Formula; Space group; Functional; Remark; ω_max(Γ) [1/cm]
RhAlLa2O6; P21/c; ML-r2SCAN; without LO-TO splitting; 711
FrGdCdSe3; Cmcm; ML-r2SCAN+rVV10; without LO-TO splitting; 205
SnAu4Sb10; C2/m; ML-r2SCAN; without LO-TO splitting; 159
GaNi3Mn2; P-3m1; ML-r2SCAN; without LO-TO splitting; 270
Cs4KLiGa2F12; R-3m; ML-r2SCAN; without LO-TO splitting; 555
Na3Sc(BO3)2; P-3m1; ML-r2SCAN0; without LO-TO splitting; 1364
Ca6P3N; R-3; ML-r2SCAN+rVV10; without LO-TO splitting; 397
BeMgSe2; Pna21; ML-r2SCAN+rVV10; without LO-TO splitting; 501
BaLa6S20P4; P-1; ML-HSE06; without LO-TO splitting; 617
ordered In0.5Ga1.5O3; P21/c; ML-HSE06; without LO-TO splitting; 764
MoTaO4; Cmmm; ML-PBEsol+U; without LO-TO splitting; 799
GaS; R-3m; ML-r2SCAN+rVV10; without LO-TO splitting; 370
ordered Hg0.25Mg0.75Te; Pmn21; ML-r2SCAN+rVV10; without LO-TO splitting; 268
Zn2YSb2; I4/mmm; ML-r2SCAN; without LO-TO splitting; 193
IrPtRh2; Fm-3m; ML-r2SCAN; without LO-TO splitting; 202
Y2Th3Bi2Sb4Pt2; Cmm2; ML-r2SCAN; without LO-TO splitting; 176
Sc6MgIn5; Immm; ML-r2SCAN; without LO-TO splitting; 245
SnFe4Mn3S4O4; P21; ML-r2SCAN; without LO-TO splitting; 539
W4HoTb3N12; R3m; ML-r2SCAN; without LO-TO splitting; 959
MgSrH4; P21/m; ML-r2SCAN; without LO-TO splitting; 1399
Ba2ZnO3; C2/c; ML-r2SCAN; without LO-TO splitting; 605
Cr4FeCdO8; P212121; ML-r2SCAN+U; without LO-TO splitting; 694
Zr8MnZnCa6O24; R3; ML-r2SCAN; without LO-TO splitting; 715
RbLiTlI3; P21/m; ML-r2SCAN+rVV10; without LO-TO splitting; 300